Estimated by a model fitted to DFT

We ran estimated HSE on Cl on Si's site next to interstitial vanadium (V, which isn't a vacancy) in 4H-SiC [P63mc] and found that its binding energy E<sub>b</sub> (energy cost of separating the pair) for Fermi level at the conduction band minimum is 2.71 eV.
We ran estimated HSE06 on a complex of one Mn atom in an interstitial position and S substituting for N at nearest-neighbour separation in hexagonal GaN and found that its pair binding energy for a Fermi level at mid-gap is -0.69 eV.
We ran ML-predicted HSE06 on a complex of silver replacing a silicon atom and tellurium at a silicon site in silicon and found that its complex binding energy, Ag_Si(-1) + Te_Si(+1) → Ag_Si–Te_Si(0) is 2.06 eV.
We ran ML-estimated HSE06 on Mn at an interstitial site and Sc at a site normally held by Hf side by side in HfO2 [Pca21] and found that its neutral binding energy is 3.44 eV.